Machine-learning estimates, not calculations

Ce(001) on TaB(101) (CrB structure) was studied in surrogate r2SCAN+rVV10 (remark: this method has passed no lab check, and failed one on pairs that react), where its reversible work per unit area to separate the interface into two free surfaces equals 3.4 J m⁻².